Ta2ON2 in Cmcm, (010) surface by ML-PBEsol => work function 4.40 eV
amorphous La47Hf35Cu18 oxide by ML-r2SCAN+rVV10 (remark: a learned potential made the glass) => energy of formation -3.43 eV atom⁻¹
AgBi$_{2}$InS$_{5}$ in Cmc2$_{1}$, Ir$_\text{Ag}$ by ML-r2SCAN with HSE06 band edges (remark: further charges may be stable) => charge-state transition level (+/0) referenced to the VBM 1.02 eV
Ba$_{3}$TiZn$_{3}$Cu$_{2}$O$_{10}$ in Cmc2$_{1}$, (310) face, from the bulk band edges by ML-r²SCAN => ionisation energy 4.69 eV
Ti$_{2}$V$_{8}$O$_{15}$ in C2/c by ML-r²SCAN => estimated bandgap energy 0.05 eV
Bi4AlRbSe2 in P2/m by ML-r2SCAN+rVV10 => shear elastic modulus 11.3 GPa
a-SiO$_{2}$/a-HfO$_{2}$ heterostructure with a ternary oxide interlayer of 50 cation% B and 50 cation% Ho by ML-r²SCAN (remark: a learned potential made the glass; this method failed a lab check; the HfO2 is largely crystalline) => ΔVt -0.237 V
ZrPdSi6 in P4/mmm by ML-r²SCAN => B$_{0}$ 129 GPa
interface between Cd(0001) and Si$_{2}$N$_{2}$O(110) by ML-r2SCAN+rVV10 (remark: this method failed a lab check) => work of separation 1.01 J/m2
K$_{4}$Br$_{3}$F in Immm by ML-r2SCAN+rVV10 => effective mass (holes) 2.96 m_e
Si(110) contacted by Ti$_{2}$Pd, with interfacial Ba by ML-r²SCAN => interfacial energy σ 0.13 J/m2
RbMoF$_{6}$ in Immm, (013) face, from the bulk band edges by ML-HSE06 => ionisation energy 7.45 eV
ZrAl$_{2}$ in I4/mcm, (100) face by ML-r²SCAN => γ$_{surf}$ 1.79 J/m2
GaSb(110) contacted by ZrGa$_{2}$ by ML-r²SCAN => interfacial energy σ 0.96 J/m2
1L WSSe (Se side down) in contact with Ag(111) by ML-r2SCAN+rVV10 => energy per unit area to separate the interface into unrelaxed slabs 0.61 J/m2
Y$_{2}$ZnZrO$_{6}$ in P2$_{1}$/c, (112) face by ML-r²SCAN => r²SCAN adsorption energy of N 1.71 eV
TcGe in P213 by ML-r²SCAN => average linear thermal expansivity at T = 300 K 8.7 10⁻⁶/K
Cd$_{6}$BiO$_{8}$ in Fm$\bar{3}$m, (100) face by ML-RPBE => Cl adsorption energy (RPBE) -0.06 eV
Ti$_{7}$Mo in Im$\bar{3}$m by ML-r²SCAN => average linear thermal expansivity at T = 300 K 8.2 10⁻⁶/K
Y$_{5}$Zn in Cmmm by ML-r2SCAN, from the Fermi surface => mean free-carrier plasma frequency ω$_{pl}$ 2.17 eV
Ti(C$_{10}$H$_{8}$N$_{2}$)(C$_{2}$O$_{4}$) in C2 by ML-r2SCAN+rVV10 (remark: without LO-TO splitting) => top zone-centre optical mode 3304 cm^-1
K$_{2}$SrCd$_{2}$Se$_{4}$ in C2/m, (20$\bar{1}$) face, from the bulk band edges by ML-HSE06 => ionisation energy 4.47 eV
LuAu$_{2}$ScS$_{4}$ in Pmc2$_{1}$ by ML-HSE06 => estimated bandgap energy 2.44 eV
interface between Cu$_{3}$Au(111) and NaF(001) by ML-r2SCAN+rVV10 with HSE06 band edges => n-type Schottky barrier 4.28 eV